Calculated results with some random noise added

According to approximate DFT-HSE06, Ti migration by the interstitial mechanism in C (Fd-3m) (diamond-cubic, charge 0) has a migration energy (Em) for three-dimensional transport of 1.32 eV.